These calculated values have been blurred a little, so none is exact.

For a system consisting of diffusion of Si-site Sn via Si vacancies in 3C-silicon carbide (1+ charge state, unpaired electrons: 1), the approximate r2SCAN meta-GGA E_m (3D) is 6.9 eV.
Within the approximate PBE0 approximation, the (+2/0) level relative to the valence band maximum for Sr at the Hf position adjacent to N at the O position (SrHf–NO) in monoclinic hafnia (P2₁/c) (remark: N_O–Sr_Hf(0) has rearranged away from the named sites; the host may rearrange around N_O–Sr_Hf(0)) takes the value about 2.7 eV.
Estimated barrier height Φ_Bp for a ScNiSi contact to O-terminated diamond(110) (remark: this method failed its lab check) (approximate r²SCAN with HSE06 band edges): 1.26 eV.
We report the approximate r2SCAN meta-GGA grain boundary segregation free energy for Mo alloyed with Na (T = 550 K) as about -1.0 eV.
At the approximate r²SCAN+rVV10 level, the W_ad (unrelaxed) for ML WSi₂N₄ contacted by NbSe₂ is about 0.40 J/m^2.
We report the approximate r2SCAN meta-GGA metastable acceptor ionization energy (0/−1) for Hf on Ge's site next to P on Ge's site in alpha-quartz GeO2 (P3121) (remark: the host may rearrange around Hf_Ge–P_Ge(-1)) as 4.29 eV.
What does approximate HSE06 hybrid DFT give for the metastable (+2/+1) level's depth below the conduction band minimum of Sr at the Hf position adjacent to In at the Hf position (SrHf–InHf) in monoclinic hafnia (P2₁/c) (remark: the host may rearrange around In_Hf–Sr_Hf(+2))? 5.42 eV.
System: diffusion of Nb-site Ga via Nb vacancies in Nb (niobium); functional: approximate r2SCAN meta-GGA; vacancy formation energy (E_vf): 2.6 eV.
For an InS(101) [Pnnm]/CsF(110) [Fm3̄m] stack, the approximate r²SCAN+rVV10 with HSE06 band edges VBO (InS − CsF) is 3.34 eV.
For a system consisting of interstitial La (Laᵢ) diffusion in bulk 2H-molybdenum disulphide (3+ charge state) (remark: r2SCAN's barrier changed by -0.38 eV from the smaller supercell to the larger, so it may not be converged in the cell's size), the approximate r2SCAN meta-GGA migration energy barrier E_m parallel to the (0 0 1) plane is 2.02 eV.
The approximate r²SCAN+rVV10 with HSE06 band edges data give the CBO (BaS − BaTiO₃) for a BaS(100) [Fm3̄m]/BaTiO₃(100) [P4mm] stack as 1.42 eV.
